Estimates, from a fitted model

For each compound: ML-estimated band gap [eV]; ML-estimated volume per atom [Å³]; ML-estimated incompressibility [GPa]
Ge2SO = 1.86 19.0 32.5
Ge0.95Sn0.05Se = 1.12 24 34.2
CaMgSO = 4.82 16.5 81
Rb2Ba0.08Mn0.92Te2 = 2.55 40 17.1
Cd0.31Zn0.69S = 3.11 21 71
Na3SBr = 3.46 25 25.0
Na0.94K0.06OH = 5.15 10.9 23.5
InCl3 = 5.10 27 13.4
SbS2 = 1.65 24 29.3
RbGeAuS3 = 2.48 27 17.8
CuAg2Br4 = 1.50 26 21.8
Ba4SbAs0.99P0.01O = 0.93 34 38.1
Cr0.5Al1.5S3 = 2.09 17.8 75
La0.03Sr0.97SnS3 = 1.68 23 58
K2LiNbS4 = 3.03 26 18.8
Sr2ZrO4 = 5.24 15.1 125
Li1.2Mg2P2H10.8O13 = 7.13 8.7 48.0
CoPSe = 0.43 14.8 148
V1.88P0.12CrO8 = 1.79 13.8 43.7
GeHfS3 = 1.68 22 32.7
Ho2CuTe0.5W1.5S2O14 = 2.75 12.9 80
GdSc(TaO4)2 = 5.07 12.1 179
CsPrZnSe3 = 2.52 31 24.7
Sn0.8Mn0.2Ge3O4 = 2.11 16.5 50.0
Gd2Sn2S2O5 = 2.80 16.1 119
CsNa2LaS3 = 3.37 28 28.8
La4Cd0.1Mn0.9S6O = 2.38 22 75
ClGa1.6Al0.4 = 2.12 23 27.8
SrTa3Cr3SiO15 = 2.84 11.7 159
Li2Zn5Te4Se6 = 1.47 25 37.3
CoSn3Sb3AsO14 = 2.91 13.9 69
Al3BTeO9 = 5.21 10.7 156